| Crystal | Symmetry | Theory | Remark | Result |
|---|---|---|---|---|
| amorphous Se$_{42}$Ge$_{34}$As$_{24}$ | - | ML-r²SCAN+rVV10 | a learned potential made the glass | energy of formation from the elements -0.1 eV atom⁻¹ |
| Ag$_2$HgSnSe$_2$Te$_2$ | C2, No. 5 | ML-r²SCAN | - | ε$_{elec}$ from r2SCAN 13 |